LaLiO8Si2Sn2 (C2/c) by ML-r²SCAN shifted to the HSE06 gap + SOC -> refractive-index anisotropy at 589 nm 0.086
F6GaLiPb (P-31c) by ML-r²SCAN shifted to the HSE06 gap -> refractive-index anisotropy at 589 nm 0.0043
BaBiGa2O6 (C2/c) by ML-r²SCAN shifted to the HSE06 gap -> refractive-index anisotropy at 589 nm 0.53
As4ClCuH8Si14 (P2/c) by ML-r²SCAN+rVV10 shifted to the HSE06 gap -> refractive-index anisotropy at 589 nm 0.41
Cs6H8Sr (R-3) by ML-r²SCAN shifted to the HSE06 gap + SOC -> refractive-index anisotropy at 589 nm 0.0057
AgSb(CO3)2 (C2/c) by ML-r²SCAN shifted to the HSE06 gap -> refractive-index anisotropy at 589 nm 0.213
CsS2O6 (R-3m) by ML-r²SCAN shifted to the HSE06 gap -> refractive-index anisotropy at 589 nm 0.061
Ca2BaSbBr3 (P4/mmm) by ML-r²SCAN+rVV10 shifted to the HSE06 gap -> refractive-index anisotropy at 589 nm 0.28
Ho2InS6Sc (R3) by ML-r²SCAN shifted to the HSE06 gap -> refractive-index anisotropy at 589 nm 0.025
AgBaSbSe3 (C2/c) by ML-r²SCAN+rVV10 shifted to the HSE06 gap -> refractive-index anisotropy at 589 nm 0.47
CsLaOTe (R3m) by ML-r²SCAN+rVV10 shifted to the HSE06 gap -> refractive-index anisotropy at 589 nm 0.198
C6H11Cl2N3O10 (P-1) by ML-r²SCAN+rVV10 shifted to the HSE06 gap -> refractive-index anisotropy at 589 nm 0.152
Ag2GeSeS2 (Cmc21) by ML-r²SCAN shifted to the HSE06 gap -> refractive-index anisotropy at 589 nm 0.30
MnTlBiSe3 (P63/m) by ML-r²SCAN+rVV10 shifted to the HSE06 gap -> refractive-index anisotropy at 589 nm 0.49
zinc selenite (Pnma) by ML-r²SCAN shifted to the HSE06 gap -> refractive-index anisotropy at 589 nm 0.156
K3LiNb4O12 (P-1) by ML-r²SCAN shifted to the HSE06 gap -> refractive-index anisotropy at 589 nm 0.086
At3CCa3O14Tc3 (C2/m) by ML-r²SCAN shifted to the HSE06 gap -> refractive-index anisotropy at 589 nm 0.60
NaSrBS3 (C2/m) by ML-r²SCAN shifted to the HSE06 gap -> refractive-index anisotropy at 589 nm 0.27
MgS5Zr2 (Cmcm) by ML-r²SCAN shifted to the HSE06 gap + SOC -> refractive-index anisotropy at 589 nm 0.33
Y(CH3ON)2(HCO2)3 (C2) by ML-r²SCAN shifted to the HSE06 gap -> refractive-index anisotropy at 589 nm 0.056
FHfRbSe2 (I212121) by ML-r²SCAN+rVV10 shifted to the HSE06 gap -> refractive-index anisotropy at 589 nm 0.73
Ca4N2PTe2 (C2/m) by ML-r²SCAN+rVV10 shifted to the HSE06 gap -> refractive-index anisotropy at 589 nm 0.72
LaMgO4V (P41) by ML-r²SCAN+U shifted to the HSE06 gap -> refractive-index anisotropy at 589 nm 0.077
Ag2I8NaPa (P-1) by ML-r²SCAN+rVV10 shifted to the HSE06 gap -> refractive-index anisotropy at 589 nm 0.33
As4Ca18NaSe15Ta2 (P-1) by ML-r²SCAN shifted to the HSE06 gap -> refractive-index anisotropy at 589 nm 0.243
Mg2O4Pt (Pbam) by ML-r²SCAN shifted to the HSE06 gap -> refractive-index anisotropy at 589 nm 0.177
BiCl6InPb (P-31c) by ML-r²SCAN shifted to the HSE06 gap + SOC -> refractive-index anisotropy at 589 nm 0.045
S4SnTe7 (P-3m1) by ML-r²SCAN+rVV10 shifted to the HSE06 gap -> refractive-index anisotropy at 589 nm 0.99
Th2SbON (I-4m2) by ML-r²SCAN shifted to the HSE06 gap + SOC -> refractive-index anisotropy at 589 nm 0.53
Zn2Ga4Si5O18 (Cccm) by ML-r²SCAN+U shifted to the HSE06 gap -> refractive-index anisotropy at 589 nm 0.0132
C4H20MnN2O10S2 (P-1) by ML-r²SCAN+U shifted to the HSE06 gap -> refractive-index anisotropy at 589 nm 0.040
CsInO8Se2 (P-1) by ML-r²SCAN shifted to the HSE06 gap -> refractive-index anisotropy at 589 nm 0.0234